These calculated values have been blurred a little, so none is exact.

For reference, the approximate r2SCAN+rVV10 with HSE06 band edges VBO (LaInO3 relative to CuAlO2) for the orthorhombic LaInO3(001)/rhombohedral CuAlO2(01-12) interface is -1.93 eV.
Next is I41/amd NbBO4(100) on Fm-3m HfO2(111), where approximate r2SCAN+rVV10 with HSE06 band edges puts the VBO (NbBO4 relative to HfO2) at -0.43 eV.
The VBO (Si relative to YNiBi) for the cubic Si(110)/cubic YNiBi(110) interface, according to approximate r2SCAN+rVV10 with HSE06 band edges, is about -0.2 eV.
In this work, the VBO (LiBr relative to HfSiO4) for the cubic LiBr(100)/tetragonal HfSiO4(101) interface at the approximate r2SCAN+rVV10 with HSE06 band edges level is 1.33 eV.
Approximate r2SCAN+rVV10 with HSE06 band edges VBO (SrMg2Bi2 relative to BN) for the trigonal SrMg2Bi2(10-11)/hexagonal BN(0001) interface: about 3.76 eV.
In the approximate r2SCAN+rVV10 with HSE06 band edges description of the hexagonal CdSe(10-10)/trigonal HfS2(0001) interface, the VBO (CdSe relative to HfS2) is about 0.77 eV.
